# Machine-learning estimates for real and hypothetical materials (not calculations)

Calculations on triclinic SrMn<sub>2</sub>FeO<sub>4</sub> (space group P-1) with ML-r2SCAN+U yield a B<sub>0</sub> of 109 GPa.